Estimates, from a fitted model

compound | ML-estimated average atomic volume [Å³]
ZnAgS3Sb is 22
NaSm2SbO6 is 13.2
ZrGa4H16 is 12.9
Ca4Al2H22RuS20 is 16.0
MnGa1.11Y0.89O4 is 12.3
KSrSb (P4/nmm, no. 129) is 39
HfMo2Se8F14O2 is 18.5
PrH7PNO8 is 10.0
P3H9W3Br4O4 is 16.1
Sb2CuTe is 27
Ba0.9Sr0.1PS3 is 26
RuC4ClO4 is 18.3
LiBO5Se is 11.3
Mn5In3 is 17.0
BiHC4O9 is 12.8
Nd6Zn23Ge is 18.6
Ta0.85V1.15ZnO6 is 11.7
MgLi2SrP2O8 is 10.9
SrH10C4N2Cl4F6 is 12.7
DySn6Pt6 is 20
Cu3AsPt3 is 14.2
Gd2Ti4Se3O12 is 14.2
Ba2La2ZnMo2O12 is 13.9
Cu2P3N3O5 is 12.3
Li2Te8O17 is 14.6
YCo2Sn is 16.9
Cs0.9Zn1.01V0.99F6 is 15.2
Eu2CaSe4 (P2_1, no. 4) is 26
LiCr2Si6O15 is 12.4
CaMg3P2H2O10 is 10.1
Pt5SeZn is 15.7
AgNiOI is 19.5